Within ML-r²SCAN, monoclinic SrLaBaRuO$_{6}$ (Pc, No. 7) is found to have a predicted band gap of 1.5 eV.
Within ML-r²SCAN, Ti3CdTcO9 (C2221) is found to have a hole mass of 7 m_e.
amorphous Ta75Ti25 oxide was studied in ML-r²SCAN (remark: a learned potential made the glass), where its predicted gap with tail states equals 3.3 eV.
Within ML-r²SCAN, Y and Si on each other's sites in Y8SiAs4S3 (R-3m) (charge: 0) is found to have an energy to exchange two nearby atoms of 7.2 eV.
Within ML-r2SCAN+rVV10 with HSE06 band edges, MoSe$_{2}$ monolayer on a Cd (0001) electrode (remark: this method failed a lab check) is found to have an electron barrier of 0.4 eV.
Within ML-r2SCAN+rVV10, Cmcm NbB (010) deposited on P4$_{2}$/mnm GeO$_{2}$ (100), fit 2 (remark: this method failed a lab check) is found to have a work of separation of 3.6 J/m².
Within ML-HSE06 + SOC, Hg$_{0.0625}$Zn$_{0.9375}$S$_{0.6875}$Te$_{0.3125}$/AlGaAs (Al fraction 0.125), (110) orientation, at the in-plane lattice constant of Ge (remark: this method failed a lab check) is found to have a hole barrier from the first layer into the second of -0.5 eV.
P6$_{3}$/mmc Ho (10$\bar{1}$1) deposited on Cmcm Al$_{2}$TiO$_{5}$ (010) was studied in ML-r2SCAN+rVV10 (remark: this method failed a lab check), where its work of separation equals 2.5 J/m².
Within ML-r²SCAN, the a-SiO$_{2}$/a-HfO$_{2}$ heterostructure with a ternary oxide interlayer of 50 cation% Ge and 50 cation% Zr at a cation sheet density of 3.6×10¹⁴ cm⁻² (remark: a learned potential made the glass; this method failed a lab check; the HfO2 is largely crystalline) is found to have a threshold shift of -0.08 V.
monoclinic Na$_{2}$BeSiSe$_{4}$ (C2, No. 5) was studied in ML-r²SCAN, where its bulk modulus equals 29 GPa.
Within ML-r2SCAN with HSE06's shift, amorphous Ta$_{13.7}$Si$_{9}$Hf$_{8.4}$O$_{68.9}$ (remark: a learned potential made the glass; this method failed a lab check) is found to have a predicted Tauc gap of 5.0 eV.
Within ML-r²SCAN, a crystalline AlTc/amorphous Al$_{2}$O$_{3}$ stack (remark: a learned potential made the glass) is found to have a unrelaxed work of separation of 2.1 J/m².
Within ML-r²SCAN, a crystalline W$_{3}$TiAs$_{4}$/amorphous Al$_{2}$O$_{3}$ stack, interfacial oxygen 2 nm⁻² (remark: a learned potential made the glass; this method failed a lab check) is found to have an effective work function of 4.5 eV.
Within ML-r²SCAN, Bi4V2O11 (P1) is found to have a static dielectric constant of 36.
Within ML-HSE06 + SOC, Al$_{0.875}$Ga$_{0.125}$As$_{0.375}$Sb$_{0.625}$/GaP, (001) orientation, at the in-plane lattice constant of GaP (remark: this method failed a lab check) is found to have an electron barrier from the first layer into the second of 0.6 eV.
Within an ML model of a dielectric-dependent hybrid + SOC, NaNbO$_{3}$/AgSbO$_{3}$, (001) orientation, at the in-plane lattice constant of YGaO$_{3}$ (remark: this method failed a lab check) is found to have an electron barrier from the first layer into the second of -1.6 eV.
Within an ML model of the study of adsorption in HSE06 (starting from r2SCAN's structures), the (101) surface of ErCoSi (Pnma) is found to have an adsorption energy of H by HSE06 of -1.1 eV.
Within ML-r²SCAN, amorphous Ag-As-In-Si (19 at.% As, 15 at.% In and 15 at.% Si, balance Ag) (remark: a learned potential made the glass) is found to have a static dielectric constant of 22.
In$_{0.3125}$Ga$_{0.6875}$As$_{0.375}$Sb$_{0.625}$/GaSb, (001) orientation, at the in-plane lattice constant of GaSb was studied in ML-HSE06 + SOC (remark: this method failed a lab check), where its electron barrier from the first layer into the second equals 0.4 eV.
amorphous Ta62Sr26Zr12 was studied in ML-r²SCAN (remark: a learned potential made the glass), where its density equals 9.3 g/cm³.
The (001) surface of Zr3NbC4 (Pmm2) was studied in ML-r²SCAN, where its adsorption energy of H by r2SCAN equals -0.4 eV.
ZnSTe (Te fraction 0.6875)/HgSe, (001) orientation, at the in-plane lattice constant of GaAs was studied in ML-HSE06 + SOC (remark: this method failed a lab check), where its hole barrier from the first layer into the second equals 0.1 eV.
Within ML-r2SCAN+rVV10, tetragonal AgMg$_{2}$InS$_{4}$ (I$\bar{4}$2m, No. 121) is found to have a mean linear thermal expansion at 300 K of 4 ppm/K.
Within ML-r2SCAN+rVV10, amorphous Al$_{17.8}$Ta$_{12.3}$Hf$_{4.1}$O$_{65.8}$ (remark: a learned potential made the glass) is found to have a Young's modulus of 126 GPa.
FeTaSi glass (atomic ratio Fe:Ta:Si = 60:16:24) was studied in ML-r²SCAN (remark: a learned potential made the glass), where its density equals 9.0 g/cm³.
Within ML-r2SCAN+rVV10, Cmc2$_{1}$ Rb$_{2}$Se$_{3}$ (110) deposited on Fm$\bar{3}$m CeO$_{2}$ (111) (remark: this method failed a lab check) is found to have a work of separation of 0.4 J/m².
orthorhombic ZrCuAu$_{2}$ (Pmmn, No. 59) was studied in ML-r²SCAN, where its formation energy equals -0.4 eV/atom.
Within ML-r²SCAN, K2LiPdF6 (R3) is found to have an electron effective mass of 8 m_e.
Within ML-r2SCANh, tetragonal Sr$_{9}$Mg$_{2}$PbO$_{12}$ (I4/m, No. 87) is found to have a static dielectric constant of 27.
A neutral vacancy on the Pt sublattice in monoclinic NiPtO$_{3}$ (P2$_{1}$/c, No. 14) (Pt-rich conditions) was studied in ML-r2SCAN+U, where its formation energy equals 4.8 eV.
Within ML-HSE06 + SOC, In$_{0.5625}$Al$_{0.1875}$Ga$_{0.25}$As/In$_{0.1875}$Al$_{0.8125}$As$_{0.1875}$Sb$_{0.8125}$, (001) orientation, at the in-plane lattice constant of InP (remark: this method failed a lab check) is found to have a hole barrier from the first layer into the second of -0.6 eV.
Within ML-r2SCAN, from the Fermi surface, tetragonal Tm$_{2}$Cr$_{2}$InGe$_{4}$ (I4/mmm, No. 139) is found to have a mean plasma frequency of 2.7 eV.